Estimates from a network trained on simulations for known or invented materials (not calculations):

Calculations on SrRu₂AlC (space group Cmcm, No. 63) with ML-DFT-r2SCAN yield an elastic constant (C12) of 88 GPa.